Machine-learning estimates, not calculations

ML-predicted HSE06 run on bixbyite In2O3, substitutional Sn on the In site immediately neighbouring In at an interstitial site finished: binding energy (positive if they attract) (Sn_In(+1) + In_i(+1) → Sn_In–In_i(+2)) = -0.21 eV
ML-estimated HSE06 run on zinc-blende ZnS, Cl on S's site next to interstitial C finished: binding energy (positive if they attract) (between neutral defects) = 1.84 eV
ML-HSE06 run on monoclinic ZrO2, S at a site normally held by O as a nearest neighbour of one Ti atom in place of a host Zr atom (remark: shallow levels aren't counted) finished: location of ε(+4/+2) above the valence band edge = 1.63 eV
ML-HSE06 run on β-Ga2O3 (C2/m), one B atom in place of a host Ga atom paired with Na on the Ga sublattice at nearest-neighbour distance finished: binding energy at E_F = mid-gap = 0.48 eV
ML-estimated HSE06 run on diamond (C), Ge_C-K_C complex (remark: shallow levels aren't counted) finished: +2/+1 charge-state transition energy above the VBM = 0.22 eV
ML-predicted HSE06 run on cubic BN, nearest-neighbour configuration of Li at an interstitial site and one K atom in an interstitial position (remark: shallow levels aren't counted) finished: ε(+2/0) referenced to the valence band edge = 4.43 eV
surrogate HSE06 run on α-Al2O3, complex of one Si atom in place of a host O atom and Sc at a site normally held by Al at nearest-neighbour separation (remark: shallow levels aren't counted) finished: transition level above valence band (+1/0) = 3.26 eV
ML-predicted HSE06 run on quartz (SiO2) (P3221), single Li interstitial as a nearest neighbour of a single O vacancy (remark: shallow levels aren't counted) finished: depth of the 0/-1 level below the CBM = 1.15 eV
ML-estimated HSE06 run on zinc-blende SiGe, complex of a F interstitial and a Na_i interstitial, an ordered alloy finished: association energy for F_i(+1) + Na_i(+1) → F_i–Na_i(+2) = -0.04 eV
surrogate HSE06 run on silicon, nearest-neighbor pair of a Na_i interstitial and a tellurium atom occupying a silicon site finished: fixed-charge binding energy for Te_Si(0) + Na_i(+1) → Te_Si–Na_i(+1) = 0.41 eV
estimated HSE06 hybrid DFT run on 4H-SiC (P63mc), Pt on Si's site next to vanadium (V, which isn't a vacancy) on Si's site (remark: shallow levels aren't counted) finished: (+/0) donor level above the valence band = 0.84 eV
estimated HSE06 run on GaN, vacancy-assisted Te on N sites (with V_N), q = 0, wurtzite finished: long-range migration barrier = 4.76 eV